Estimates, from a fitted model

For each compound: ML-estimated band-gap energy [electron volts]; ML-estimated static relative permittivity
Ca2SeS 4.13 9.8
CeCl0.2Br0.8O [P4/nmm, no. 129] 3.10 13.4
AgCdSb0.2As0.8S3 2.10 14.6
K0.8Rb0.2Zn2BBr2O3 5.93 4.89
Nd2CuSi2O8 3.04 9.5
Ag2BaPbS4 (silver barium lead sulfide) 1.58 14.6
NaGdTe2 2.13 14.8
Ni0.2Mg0.8O 4.50 9.6
RbDyCdO3 3.78 14.2
Ba2DyO6Ta 4.41 35.3
Ti5TaO12 2.35 61
BiPrS3 (bismuth praseodymium sulfide) 1.02 39.5
Mg0.3Mn0.7SiN2 3.72 11.1
MgAgAs0.25Sb0.75 0.39 26.5
ZnLu2O4 (zinc lutetium oxide) 4.60 12.6
BaNaBi2Nb3O12 3.39 102
KCr4BiO14 (potassium chromium bismuth oxide) 1.78 12.8
Cu2ZnSnS2.44Se1.56 1.30 11.8
BeCdSe4C4N4 3.70 5.6
VSbOs 0.75 38.0
Zn7K2S5Br6 3.94 7.4
Sc0.02SnBi3.98Te7 (scandium tin bismuth telluride) 0.19 138
Rb3Ga0.96In0.04P2 (rubidium gallium indium phosphide) 1.39 10.1
Cs2TeO4I2 2.91 6.8